Output of a DFT surrogate (not first-principles results)

RuSi2Se4 (space group P-1), Cl on Se's site by ML-r2SCAN with HSE06 band edges (remark: further charges may be stable) => ε(+/0) − E_v 1.3 eV
Sr3SiO5 (space group P4/nmm), interstitial O by ML-HSE06 (remark: further charges may be stable) => ε(+/0) − E_v 0.5 eV
C6H5N3OS (space group P21), Se dopant on a C site by ML-HSE06 (remark: further charges may be stable) => ε(+/0) − E_v 0.5 eV
Cu3TaSe2O2 (space group Cmm2), vacancy on the O sublattice by ML-DD-RSH-CAM (remark: further charges may be stable) => ε(+/0) − E_v 1.0 eV
K3NbSe4 (space group Pnma), W on Nb's site by ML-HSE06 (remark: further charges may be stable) => ε(+/0) − E_v 1.6 eV
FeGa3OP3 (space group P1), antisite Ga on the Fe sublattice by ML-HSE06 (remark: further charges may be stable) => ε(+/0) − E_v 0.9 eV
ordered Mg0.75Hg0.25S (space group P-43m), Mg self-interstitial by ML-HSE06 (remark: further charges may be stable) => ε(+/0) − E_v 2.8 eV
Si16C17 (space group P31m), P on C's site by ML-r2SCAN with HSE06 band edges (remark: further charges may be stable) => ε(+/0) − E_v 2.5 eV
Ba2OSe (space group P4/nmm), F dopant on a Se site by ML-HSE06 (remark: further charges may be stable) => ε(+/0) − E_v 2.8 eV
ordered GaSb0.5P0.5 (space group P-4m2), antisite P on the Ga sublattice by ML-r2SCAN (remark: further charges may be stable) => ε(+/0) − E_v 0.5 eV
ordered Mg0.25Hg0.75Te (space group P-43m), Nd dopant on a Hg site by ML-r2SCAN+rVV10 with HSE06 band edges (remark: further charges may be stable; 4f levels left out) => ε(+/0) − E_v 0.8 eV
ordered Cd0.25Zn0.75Se (space group P-4m2), Nd dopant on a Cd site by ML-HSE06 (remark: further charges may be stable; 4f levels left out) => ε(+/0) − E_v 2.1 eV